Machine-learning estimates, not calculations

When Cmcm TiSi2(001) on I41/a SrMoO4(101) is calculated with ML-predicted r2SCAN+rVV10 (remark: this method failed a lab check: work of separation), the work of separation is 0.69 J/m².

When FePt(101) on a CuRhO2(11-20) substrate is calculated with ML-predicted r2SCAN+rVV10 (remark: this method failed a lab check: work of separation), the work of separation is 2.39 J/m².

When P4/mmm FeNi(001) on Fm-3m TiC(100) is calculated with ML-predicted r2SCAN+rVV10, the work of separation is 3.58 J/m².

We ran ML-predicted r2SCAN+rVV10 on I4/mcm Fe2B(001) on P-1 HfZrO4(001) [baddeleyite (001)] (remark: this method failed a lab check: work of separation) and found that its work of separation is 2.29 J/m².

When Bi(0001) on HfGeO4(001) (scheelite structure) is calculated with ML-predicted r2SCAN+rVV10 (remark: this method failed a lab check: a work of adhesion's change between two substrates), the work of separation is 0.28 J/m².

When IrGe(001) on a Ni3C(11-23) substrate is calculated with ML-predicted r2SCAN+rVV10, the work of separation is 3.32 J/m².

We ran ML-predicted r2SCAN+rVV10 on ε-GaSe(0001) on an YI3(0001) substrate and found that its work of separation is 0.19 J/m².

We ran ML-predicted r2SCAN+rVV10 on MoP(0001) on a MoB2(01-12) substrate and found that its work of separation is 4.71 J/m².

We ran ML-predicted r2SCAN+rVV10 on tetragonal BaTiO3(110) on a CdSiAs2(101) substrate and found that its work of separation is 0.62 J/m².

We ran ML-predicted r2SCAN+rVV10 on RbHoO2(10-14) on a BiAlO3(11-20) substrate and found that its work of separation is 1.39 J/m².

When Ti2AlC(0001) on an AgI(111)B substrate is calculated with ML-predicted r2SCAN+rVV10 (remark: this method failed a lab check: work of separation), the work of separation is 2.58 J/m².

When Ru2B3(10-10) on a CdSnP2(101) substrate is calculated with ML-predicted r2SCAN+rVV10 (remark: this method failed a lab check: work of separation), the work of separation is 2.05 J/m².

When Ti2GaC(10-10) on a CaO2H2(0001) substrate is calculated with ML-predicted r2SCAN+rVV10 (remark: this method failed a lab check: work of separation), the work of separation is 0.83 J/m².

When a Sb(0001)/Na2O(111) stack is calculated with ML-predicted r2SCAN+rVV10 (remark: this method failed a lab check: a work of adhesion's change between two substrates), the work of separation is 0.34 J/m².

When PdSb2(100) on a BaS(100) substrate is calculated with ML-predicted r2SCAN+rVV10 (remark: this method failed a lab check: work of separation), the work of separation is 0.51 J/m².

When C2/m Lu2Si2O7(010) on P42/mnm MgF2(101) is calculated with ML-predicted r2SCAN+rVV10, the work of separation is 0.92 J/m².